Within ML-DFT (r2SCAN), orthorhombic CaAgAl [Pnma] is found to have a bulk modulus B0 of 59 GPa. bilayer WSe2 was studied in ML-r2SCAN+rVV10 (remark: this method failed a lab check), where its separation work equals 0.350 J/m2. BaV2NbO8 [P-3m1] was studied in ML-r2SCAN+U, where its bulk modulus B0 equals 72 GPa. Within ML-r2SCAN+D4, tetragonal PtSi2O6(211) surface [P4_2/mnm] is found to have a surface energy γ of 1.77 J/m2. tetragonal NbPd2Zn3 [P4/mmm] was studied in ML-DFT (r2SCAN), where its modulus of rigidity equals 57 GPa. Within ML-r2SCAN+rVV10 with HSE06 band edges, Li2O (111) (antifluorite structure) with an Ag (001) overlayer is found to have a φBn of 4.77 eV. Within ML-r2SCAN+rVV10, monolayer WS2 on Ni(111) is found to have an energy per unit area to separate the interface into unrelaxed slabs of 1.23 J/m2. Within ML-r2SCAN+rVV10 with HSE06 band edges, I4/mmm Sr2TiO4(001) on P42/mnm GeO2(110) is found to have a valence band offset (film relative to the substrate) of 2.76 eV. Within ML-DFT (r2SCAN), amorphous Fe78B13Si9 (remark: a learned potential made the glass) is found to have a per-atom formation energy of 0.00 eV per atom. Within ML-DFT (r2SCAN), rhombohedral Ca4GeSe3(10-10) surface [R-3m] is found to have an Ead of C using r²SCAN of 3.61 eV. Within ML-DFT (r2SCAN), a neutral oxygen vacancy in tetragonal ThPoO [P4/nmm] (O-rich) is found to have a ΔEf of 6.68 eV. tetragonal KNaPaCl6 [P4/n] was studied in ML-hybrid DFT (HSE06), where its estimated bandgap equals 3.49 eV. Within ML-r2SCAN with HSE06 band edges, InP (100) with a VPt overlayer (remark: this method failed a lab check) is found to have a φBn of 0.42 eV. La10Sc3Ni4Ge3 [F-43m] was studied in ML-DFT (r2SCAN), where its estimated bandgap equals 0.00 eV. Within ML-r2SCAN+rVV10, tetragonal K2CdTiSe4 [I-42m] is found to have a mean linear CTE at 300 K of 20.4 ppm/K. orthorhombic Mg2CdO3 [Cmc2_1] was studied in ML-hybrid DFT (HSE06), where its ε∞ equals 3.22.